Surrogate-model predictions

formula, space group, case, method, remark, result
alpha-aluminum oxide, -, gallium–sulfur complex (Ga_Al–S_O), ML-HSE06, shallow levels aren't counted, transition level above valence band (+2/0) 1.59 eV
hafnia, "Pca2₁, #29", niobium–tungsten complex (Nb_Hf–W_Hf), ML-estimated HSE06, -, binding energy (positive if they attract) (Fermi level at the host's own trapped hole's level) 0.01 eV
sinoite (disilicon dinitride oxide), -, carbon–nickel complex (C_O–Niᵢ), ML-estimated HSE06, shallow levels aren't counted, transition level below conduction band (0/-1) 3.15 eV
h-boron nitride, -, carbon–molybdenum complex (C_B–Mo_B), surrogate HSE06, shallow levels aren't counted, transition level above valence band (+1/0) 3.32 eV